Estimates, from a fitted model

For each compound: ML-estimated band gap [eV]; ML-estimated total thermal conductivity [W/m·K]; ML-estimated static permittivity
HgTe₀.₉Pt₀.₁I is 1.57 0.374 20
Y₆ZrAl₂S₁₄ is 2.34 1.15 17
Na₂HfS₃ is 3.09 1.95 16
Cu0.8Cr2Cd0.2O4 is 1.90 6.1 12
Ga₂SSe₃Zn is 2.75 3.04 10
SiTe₀.₀₁Se₁.₉₉ is 1.76 4.18 6.3
Ga₂Si₀.₉Ba₀.₁PbS₆ is 2.77 0.79 19
Ge₀.₀₃Si₀.₉₇Br₄ is 4.74 0.80 3.8
Sr₂As₂S₇ is 2.48 1.22 10
TaCuSe₃ is 0.78 1.55 19
tetragonal PbNdO₂Br (I4/mmm) is 3.32 1.31 20
Na2Nd4Be4O11 is 5.33 2.15 18
Ho₂Zr₃TiSn₂O₁₅ is 3.84 1.91 24
BaCa2Bi2 (P-3m1) is 0.93 2.25 15
Gd₀.₉₈Ho₀.₀₂B₆₆ is 0.99 46.6 11
RbScGe is 0.87 2.65 16
EuF₁.₉₉Cl₀.₀₁ is 3.41 2.91 8.0
SeGe2S3 is 2.84 3.21 7.3
CsK₂P is 1.14 0.74 15
CdFe₂S₄ is 0.87 4.02 13
RhI0.6Br0.4 (C2/m) is 0.88 4.70 10
Cd₀.₁₄Ca₀.₈₆O is 5.26 5.6 12
AlSnBiO₄ is 2.64 2.43 16
AlTlTe₂ is 1.27 0.61 24